the Mn-Pd-Ag compound Mn₂Pd₉Ag (#123) was studied in ML-r2SCAN meta-GGA, where its estimated VBM–CBM gap equals 0.0 eV.
the Ce-Sn compound Ce₃Sn₇ (#65) was studied in ML-DFT (PBEsol), where its ρ(300 K) equals 64 μΩ-cm.
IrTe2Si2 (C2/m) was studied in ML-r2SCAN meta-GGA, where its shear elastic modulus equals 38 GPa.
amorphous Si49Al46La5 oxynitride with 15% N was studied in ML-r2SCAN meta-GGA (remark: a learned potential made the glass), where its formation energy equals -2.7 eV per atom.
the Sc₅Sn₃/CdTe(110) interface was studied in ML-r2SCAN with HSE06 band edges (remark: this method failed a lab check), where its electron injection barrier equals -0.1 eV.
a BaNb₇O₉(001) (P4/mmm) contact on BeO(112̄0) (P6₃mc) was studied in ML-r2SCAN+rVV10 with HSE06 band edges (remark: this method failed a lab check), where its electron injection barrier equals 5.0 eV.
In₀.₂₅Al₀.₁₂₅Ga₀.₆₂₅As/Si₀.₁₂₅Ge₀.₈₇₅, (001) orientation, at the in-plane lattice constant of GaAs was studied in ML-HSE06+SOC (remark: this method failed a lab check), where its band offset CBM(Si₀.₁₂₅Ge₀.₈₇₅) − CBM(In₀.₂₅Al₀.₁₂₅Ga₀.₆₂₅As) equals 0.1 eV.
Within ML-r2SCAN+rVV10, the Ti-Ni-Bi compound TiNiBi (#51) is found to have a ΔE_f of -0.3 eV per atom.
Within ML-r2SCAN+rVV10, amorphous W41Si38In21 oxide (remark: a learned potential made the glass) is found to have a formation energy of -2.4 eV per atom.
Cs3CoBr5 (P4/mbm) was studied in ML-HSE06 hybrid DFT, where its electronic contribution to the dielectric constant equals 2.9.
Ce2Ti3Si4 (Pnma) was studied in ML-r2SCAN meta-GGA, where its shear elastic modulus equals 71 GPa.
Within ML-r2SCAN+rVV10, amorphous Se-S-In (37 at.% S and 14 at.% In, balance Se) (remark: a learned potential made the glass) is found to have a formation energy of -0.1 eV per atom.
Si₃N₄ (#215) was studied in ML-r2SCAN, quasi-harmonic to first order, where its mean linear thermal expansion coefficient at 300 K from r2SCAN equals 2 ×10⁻⁶ K⁻¹.
Within ML-r2SCAN meta-GGA, an amorphous SiO₂/HfO₂ stack with an oxide layer whose cations are 75% dysprosium and 25% indium (remark: a learned potential made the glass; this method failed a lab check; the HfO2 is largely crystalline) is found to have a ΔVt of -0.32 V.
P4/mbm V3B2(100) on P213 OsSi(110) was studied in ML-r2SCAN+rVV10 (remark: this method failed a lab check), where its work per unit area to separate the interface into two free surfaces equals 5.0 J m-2.
Th₄GeSb₃ (#221) was studied in ML-r2SCAN meta-GGA, where its ρ(300 K) equals 21 μΩ-cm.
Within ML-r2SCAN meta-GGA, Mn₂Co₄SiP (#141) is found to have a shear elastic modulus of 121 GPa.
Hf2AlC (R-3m) was studied in ML-r2SCAN meta-GGA, where its ρ(300 K) equals 16 μΩ-cm.
Within ML-r2SCAN with HSE06 band edges, the Ga_Al defect in ordered Ga₀.₈Al₀.₂N (#115) (in the growth that favours it most) (remark: further charges may be stable) is found to have a defect formation energy with E_F halfway between the VBM and CBM of -0.1 eV.
ZrPd6Bi (Fm-3m) was studied in ML-r2SCAN meta-GGA, where its bulk modulus B_0 equals 162 GPa.
the hafnium tantalum tungsten carbide Hf₂TaWC₄ (#59) was studied in ML-r2SCAN meta-GGA, where its plasma frequency ω_p equals 4.5 eV.
F vacancy migration in thallium platinum fluoride Tl₂PtF₄ (#174) (ion charge: -1, path: the easiest) was studied in ML-HSE06 on a learned potential's paths, where its migration energy barrier equals 0.2 eV.
an amorphous SiO₂/HfO₂ stack with an oxide layer whose cations are 75% dysprosium and 25% gadolinium was studied in ML-r2SCAN meta-GGA (remark: a learned potential made the glass; this method failed a lab check; the HfO2 is largely crystalline), where its ΔVt equals -0.40 V.
GaLuS2 (R-3m) was studied in ML-r2SCAN meta-GGA, where its electron band mass equals 0.7 m_e.